Estimates, from a fitted model

For each compound: ML-estimated bandgap [eV]; ML-estimated thermal conductivity [W/(m K)]
K1.6Se2.4HgP2, 2.07 0.75
Cs6Br4O, 3.37 0.480
Os0.25Ag0.75FS, 1.51 0.86
Zr(CrO4)2, 2.21 3.86
B0.4C0.6N, 4.45 29.3
Ag3S2, 1.16 0.460
Yb3SiCl3O5, 4.05 2.65
InScZrSe4, 0.82 0.96
Be0.8Ba0.2O, 6.12 6.6
PSeCl9 [Ima2, orthorhombic], 3.03 0.82
MgSr2Br2O2, 5.23 1.84
WNb2Ca4O12, 3.66 1.50
InSb1.84P0.16Se4Br, 1.46 0.59
NiO0.94F0.06, 3.84 17.8
NaCaSb, 1.37 2.18
CuCa2S2Cl2, 1.68 1.65